Neural-network predictions for possibly hypothetical materials (not first-principles results)

Ca$_2$KCsAs$_2$ [P4mm]
functional: ML-r2SCAN
remark: without LO-TO splitting
top optical phonon: 218 cm⁻¹

Ru$_2$CaSr$_3$H$_{12}$ [P$\bar{4}$m2]
functional: ML-HSEsol
remark: without LO-TO splitting
top optical phonon: 2020 cm⁻¹

Co3NbS7 [C2221]
functional: ML-r²SCAN0
remark: without LO-TO splitting
top optical phonon: 477 cm⁻¹

Sr3SiP4 [Pnma]
functional: ML-r²SCANh
remark: without LO-TO splitting
top optical phonon: 520 cm⁻¹

CuSr$_2$LiN$_2$ [P4$_2$/mnm]
functional: ML-r2SCAN
remark: without LO-TO splitting
top optical phonon: 677 cm⁻¹

In$_2$CdSiP$_4$ [I$\bar{4}$2m]
functional: ML-r2SCAN
remark: without LO-TO splitting
top optical phonon: 452 cm⁻¹

HoSb$_3$S$_8$ [R$\bar{3}$m]
functional: ML-r²SCAN+rVV10
remark: without LO-TO splitting
top optical phonon: 326 cm⁻¹

Y$_2$PbSi$_2$Se$_8$ [Cc]
functional: ML-r²SCAN+rVV10
remark: without LO-TO splitting
top optical phonon: 454 cm⁻¹

Al$_5$Lu$_2$GdO$_{12}$ [I$\bar{4}$2d]
functional: ML-r²SCAN+rVV10
remark: without LO-TO splitting
top optical phonon: 831 cm⁻¹

TaTiYO$_6$ [Ama2]
functional: ML-r²SCAN0
remark: without LO-TO splitting
top optical phonon: 861 cm⁻¹

Nb$_3$VO$_6$ [P$\bar{6}$2m]
functional: ML-r²SCANh
remark: without LO-TO splitting
top optical phonon: 703 cm⁻¹

Zn$_2$Al$_2$MgAc$_3$N$_7$ [P$\bar{3}$m1]
functional: ML-HSE06
remark: without LO-TO splitting
top optical phonon: 738 cm⁻¹

Ca6TeSe2S3 [C2/m]
functional: ML-r²SCAN+rVV10
remark: without LO-TO splitting
top optical phonon: 281 cm⁻¹

TlGaO3 [P63cm]
functional: ML-r2SCAN
remark: without LO-TO splitting
top optical phonon: 651 cm⁻¹

BeO [P6$_3$/m]
functional: ML-HSE06
remark: without LO-TO splitting
top optical phonon: 1021 cm⁻¹

Li$_2$PbO$_6$H$_6$ [P2$_1$/c]
functional: ML-r2SCAN
remark: without LO-TO splitting
top optical phonon: 3649 cm⁻¹

AgAsHfSe$_4$ [Imma]
functional: ML-r2SCAN
remark: without LO-TO splitting
top optical phonon: 232 cm⁻¹

GeMoO$_5$ [Pbcn]
functional: ML-r2SCAN
remark: without LO-TO splitting
top optical phonon: 984 cm⁻¹

K2CdP2O7 [C2/c]
functional: ML-r2SCAN
remark: without LO-TO splitting
top optical phonon: 1175 cm⁻¹

La$_3$Ge$_4$Sb$_2$P$_3$ [P1]
functional: ML-r2SCAN
remark: without LO-TO splitting
top optical phonon: 353 cm⁻¹

Cs2Rb3OsO6 [C2/m]
functional: ML-PBE0
remark: without LO-TO splitting
top optical phonon: 733 cm⁻¹

elpasolite CrKCs$_2$F$_6$
functional: ML-r²SCAN+U
remark: without LO-TO splitting
top optical phonon: 544 cm⁻¹

Au$_3$LuO$_6$ [P2$_1$2$_1$2$_1$]
functional: ML-HSE06
remark: without LO-TO splitting
top optical phonon: 733 cm⁻¹

HfNbFe7Bi9Pd7 [P4/nmm]
functional: ML-r2SCAN
remark: without LO-TO splitting
top optical phonon: 231 cm⁻¹

W$_4$V$_2$O$_{17}$ [P2/m]
functional: ML-r2SCAN
remark: without LO-TO splitting
top optical phonon: 1084 cm⁻¹

Hg(C2H6OSe)2(SeCN)2 [P-1]
functional: ML-r²SCAN+rVV10
remark: without LO-TO splitting
top optical phonon: 3459 cm⁻¹

Cu$_4$GeSbAu$_2$Se$_8$ [Cm]
functional: ML-r2SCAN
remark: without LO-TO splitting
top optical phonon: 258 cm⁻¹

W$_4$Ra$_7$O$_{19}$ [C2/m]
functional: ML-r²SCANh
remark: without LO-TO splitting
top optical phonon: 882 cm⁻¹

Mo$_2$Ba$_3$O$_9$ [Pmn2$_1$]
functional: ML-r2SCAN
remark: without LO-TO splitting
top optical phonon: 874 cm⁻¹

W$_2$YNdN$_6$ [P2$_1$/m]
functional: ML-r2SCAN
remark: without LO-TO splitting
top optical phonon: 1015 cm⁻¹

ordered Cs$_{0.5}$Na$_{0.5}$Ge [P2$_1$/c]
functional: ML-HSE06
remark: without LO-TO splitting
top optical phonon: 277 cm⁻¹

Ba2SrLu2B4O12 [Pmc21]
functional: ML-r2SCAN
remark: without LO-TO splitting
top optical phonon: 1383 cm⁻¹